Estimated by a model fitted to DFT

ZnTiO3 (0001)/hexagonal BN (0001) interface | estimated r2SCAN+rVV10 | work of separation 0.5 J m-2
Pnma Pt3Ge2(001) on P63/mmc Re(0001) | estimated r2SCAN+rVV10 | work of separation 3 J m-2
Pb (001) on HfSiO4 (101) | estimated r2SCAN+rVV10 (remark: this method failed a lab check: a work of adhesion's change between two substrates) | work of separation 0.7 J m-2
Fd-3m PrPt2(100) on Pm-3m LaPb3(100) | estimated r2SCAN+rVV10 | work of separation 2.2 J m-2
Ni (110)/SrMoO4 (001) interface | estimated r2SCAN+rVV10 (remark: this method failed a lab check: work of separation) | work of separation 1.2 J m-2
Co2MnSi (110)/Bi (0001) interface | estimated r2SCAN+rVV10 | work of separation 1.3 J m-2
Pm-3n W(100) on P21/m HfSe3(001) | estimated r2SCAN+rVV10 (remark: this method failed a lab check: work of separation) | work of separation 2.5 J m-2
ZrN (100)/BaTe (100) interface | estimated r2SCAN+rVV10 (remark: this method failed a lab check: work of separation) | work of separation 0.7 J m-2